Estimates, from a fitted model

For each compound: ML-estimated lattice constant c [Å]; ML-estimated characteristic Debye temperature [kelvins]; ML-estimated volume per atom [Å³]; ML-estimated modulus of compression [GPa]; ML-estimated thermal conductivity [W/(m K)]
Ca3Li0.5K0.5Ru2O9 [P63/mmc] = 15.32, 439, 12.50, 101, 2.6
Ga5Cl [I4/mcm] = 12.54, 263, 21.0, 46.5, 17
NaLiMnS2 [I4/mmm] = 11.96, 317, 19.15, 36.7, 2.1
Ba1.36Sr0.64SnO4 [I4/mmm] = 13.16, 410, 15.73, 123, 2.7
La1.4Sr0.8Ag0.8Mn2Se0.1O6.9 [I4/mmm] = 18.64, 406, 12.37, 136, 2.8
LiCo4Ni [I4/mcm] = 5.58, 425, 11.53, 141, 45
K2PdSi2 [P-3m1] = 6.75, 239, 28.1, 27.7, 2.1
Pr0.98S0.121Sb0.81Te1.089 [P4/nmm] = 10.99, 221, 29.4, 62, 9
Pb4Mn3B3CS15 [P6_3] = 8.24, 215, 20.9, 36.5, 1.0
Li8Ge0.8Si0.2O6 [P6_3cm] = 10.27, 697, 9.37, 76, 3.9
CsBrF4 [I4/mcm] = 10.37, 139, 21.0, 12.8, 0.58
Li3P0.8As0.2 [P6_3/mmc] = 8.28, 590, 15.12, 32.7, 3.5
NaCoH3C3O6 [P6322] = 8.98, 352, 12.06, 32.3, 2.0
SmGe2Al2 [P-3m1] = 6.42, 312, 21.3, 76, 29
HfP [P6_3/mmc] = 12.57, 368, 17.82, 154, 19
CeP2H2S6 [P-3m1] = 8.62, 227, 21.6, 21.8, 1.6
MnTe6Br3 [R-3c] = 14.15, 146, 32.2, 20.2, 0.74
TbSi2C2 [I4/mmm] = 8.86, 533, 13.01, 133, 27
Pt3Ir [P6_3cm] = 5.87, 265, 14.78, 290, 45
MgSr2TeO12 [P-31m] = 7.70, 350, 14.22, 63, 1.5
NaTaN2 [R-3m] = 18.89, 457, 11.85, 137, 9
CrNdOSb [P4/nmm] = 9.99, 241, 19.60, 74, 3.1
Y10RuP3 [P6_3/mmc] = 8.33, 287, 25.5, 68, 1.6
PrAlP [P6/mmm] = 9.81, 349, 22.1, 80, 13